Output of a DFT surrogate (not simulated directly)

Formula, Symmetry, Theory, Estimated energy gap [eV]
Mo2Sc3Ge4, "Pnma, #62", ML-HSE06 hybrid DFT, 0.00
MgZnSn2As4, I-4, ML-HSE06+D3, 0.98
ordered VTe0.5Se1.5, "Pm, #6", ML-HSE06 hybrid DFT, 0.00
KSnAsRhAu, Pmmm, ML-HSE06 hybrid DFT, 0.00
LaPbSe3, "P2_1/c, #14", ML-HSE06 hybrid DFT, 1.10
Ni3Mg2P, "P6_3/mmc, #194", ML-HSE06 hybrid DFT, 0.00
CsRb3As2O5, Cm, ML-HSE06 hybrid DFT, 4.40
Al10O13, "C2/m, #12", ML-HSE06 hybrid DFT, 2.38
TaNbBiSbO8, I-42m, ML-HSE06 hybrid DFT, 3.17
UTh2Y2O10, "R-3m, #166", ML-HSE06 hybrid DFT, 3.18
SnAu2Mg2, "P4/mbm, #127", ML-HSE06 hybrid DFT, 0.00
Au6Cr4Sr6Ba3S18, "P6_3/mcm, #193", ML-HSE06+D3, 1.75